Estimated by a model fitted to DFT

## P-3m1 La2O3(0001) on R-3m Ba2NF(0001)
ML-predicted r2SCAN+rVV10 results
work of separation W_sep: 0.94 J/m2

## tetragonal Cu₂CdGeSe₄ (001) on an orthorhombic Sr₃Sn₂O₇ (100) substrate
ML-predicted r2SCAN+rVV10 results
work of separation W_sep: 0.71 J/m2

## cubic Cu₃NbSe₄ (110) on a tetragonal CoF₂ (100) substrate
ML-predicted r2SCAN+rVV10 results
work of separation W_sep: 0.59 J/m2

## P42/mnm SnO2(101) on Pnma NdBO3(011)
ML-predicted r2SCAN+rVV10 results
work of separation W_sep: 1.42 J/m2

## Cmcm NiB(010) on I-42d MgGeP2(101)
ML-predicted r2SCAN+rVV10 results
remark: this method failed a lab check: work of separation
work of separation W_sep: 1.47 J/m2

## orthorhombic Mo₂C (010) on a cubic MgAu (111) substrate
ML-predicted r2SCAN+rVV10 results
work of separation W_sep: 2.8 J/m2

## cubic FeNi₃ (111) on a tetragonal NbIr (101) substrate
ML-predicted r2SCAN+rVV10 results
work of separation W_sep: 4.58 J/m2

## cubic La (110) on a HfO₂ (010) [Pbca] substrate
ML-predicted r2SCAN+rVV10 results
remark: this method failed a lab check: work of separation
work of separation W_sep: 1.65 J/m2

## rhombohedral ZnTiO₃ (101̄4) on a SiO₂ (100) [I4̄2d] substrate
ML-predicted r2SCAN+rVV10 results
work of separation W_sep: 2.78 J/m2

## cubic MgAu (100) on a tetragonal Ba₂Nb₅O₉ (001) substrate
ML-predicted r2SCAN+rVV10 results
work of separation W_sep: 1.39 J/m2

## cubic NdMg₂ (100) on an orthorhombic Zn₂SnO₄ (001) [spinel (100)] substrate
ML-predicted r2SCAN+rVV10 results
remark: this method failed a lab check: work of separation
work of separation W_sep: 2.95 J/m2

## Ni(001) on V2C(110) (ζ-Fe2N structure)
ML-predicted r2SCAN+rVV10 results
remark: this method has passed no lab check, and failed one on pairs that react
work of separation W_sep: 4.58 J/m2

## P-31m PbSb2O6(11-20) on P42/mnm MgH2(101)
ML-predicted r2SCAN+rVV10 results
work of separation W_sep: 1.26 J/m2

## P63/mmc Ta3AlC2(0001) on Fd-3m ZrW2(110)
ML-predicted r2SCAN+rVV10 results
work of separation W_sep: 4.92 J/m2

## tetragonal CuAl₂ (110) on a trigonal HfSe₂ (0001) substrate
ML-predicted r2SCAN+rVV10 results
remark: this method failed a lab check: work of separation
work of separation W_sep: 0.5 J/m2

## W (110)/Mo₂B (101)
ML-predicted r2SCAN+rVV10 results
remark: this method has passed no lab check, and failed one on pairs that react
work of separation W_sep: 5.31 J/m2